Within ML-DFT (r2SCAN), neutral V<sub>S</sub> in RaB<sub>2</sub>S<sub>4</sub> (Cc, no. 9) (S-rich conditions) is found to have a defect formation energy of 3.05 eV.
Within ML-r2SCAN+U, a (01-12) slab of InAlTe<sub>3</sub> (R3c, no. 161) is found to have a surface energy of 0.24 J/m².
Tb<sub>5</sub>Se<sub>2</sub>BrCl<sub>2</sub>O<sub>10</sub> (C2, no. 5) was studied in ML-DFT (r2SCAN) (remark: without LO-TO splitting), where its highest Γ-point phonon frequency equals 821 cm⁻¹.
Within an ML model of the study of adsorption in HSE06 (starting from r2SCAN's structures), a (001) slab of Sr<sub>3</sub>Nb<sub>14</sub>Ge<sub>6</sub> (P2<sub>1</sub>/c, no. 14) is found to have a hybrid-DFT (HSE06) adsorption energy for *O of -1.40 eV.